ML estimates

Calculations on Mo<sub>13</sub>CaP<sub>9</sub> (space group P-6m2, hexagonal) with ML-r2SCAN yield a plasma frequency ω<sub>p</sub> of 2.4 eV.
With ML-r²SCAN with HSE06's shift, we obtain for amorphous As27Mg49S24 (remark: a learned potential made the glass; this method failed a lab check) an estimated Tauc band gap of 2.3 eV.
With ML-r²SCAN+rVV10, we obtain for a ZnSr<sub>2</sub>TeO<sub>6</sub>(100) slab (space group P2<sub>1</sub>/c, monoclinic) (from the bulk band edges) an ionization potential of 6.5 eV.
Calculations on Mo<sub>5</sub>Zr<sub>2</sub>YN<sub>5</sub> (space group R-3m, rhombohedral) with ML-r2SCAN yield a ρ(300 K) of 53 μΩ·cm.
With ML-r²SCAN+rVV10, we obtain for the CrPS<sub>3</sub> bilayer (remark: this method failed a lab check) an ideal work of separation of 0.27 J/m².
With ML-PBEsol, we obtain for SrCu4Bi (space group P-6m2) a K<sub>0</sub> of 81 GPa.
With ML-r²SCAN+rVV10, we obtain for a neutral hafnium-site vacancy (VHf) in Hf<sub>3</sub>S<sub>2</sub> (space group I4/mmm, tetragonal) (Hf-rich) a ΔE<sub>f</sub> of 2.5 eV.
Calculations on NiNa<sub>2</sub>SeS (space group Cmc2<sub>1</sub>, orthorhombic) with ML-r²SCAN and r²SCAN+rVV10 yield a static ε<sub>r</sub> of 10.
With ML-r²SCAN+rVV10 with HSE06 band edges, we obtain for the interface between Co(0001) and MgO(001) a Schottky barrier to the conduction band of 3.6 eV.
With ML-r2SCAN, we obtain for amorphous (Ca<sub>0.78</sub>Sr<sub>0.22</sub>)O (remark: a learned potential made the glass) a static dielectric constant of 14.
With ML-r²SCAN+rVV10, we obtain for monoclinic Nb<sub>2</sub>O<sub>5</sub>(100) with a tetragonal SmSF(001) overlayer (remark: this method failed a lab check) a work of separation W<sub>sep</sub> of 0.9 J/m².
With ML-r2SCAN, we obtain for Zn<sub>2</sub>SO<sub>3</sub>F<sub>2</sub> (space group Pnma, orthorhombic) an effective mass of electrons of 1.6 m₀.
Calculations on amorphous Te66Na23Al11 oxide with ML-r²SCAN with HSE06's shift (remark: a learned potential made the glass; this method failed a lab check) yield an estimated Tauc band gap of 3.7 eV.
Calculations on amorphous Ge6Te79Se15 with ML-r²SCAN+rVV10 (remark: a learned potential made the glass) yield a per-atom formation energy of 0.1 eV/atom.
With ML-r2SCAN, we obtain for Cr<sub>2</sub>Ti<sub>3</sub>Li<sub>3</sub>B<sub>7</sub> (space group Pnma, orthorhombic) an estimated energy gap of 0.0 eV.
With ML-r²SCAN+rVV10 with HSE06 band edges, we obtain for 1L-WSi<sub>2</sub>N<sub>4</sub> contacted by Co(10-10) (remark: this method failed a lab check) a Schottky barrier to the conduction band of 0.5 eV.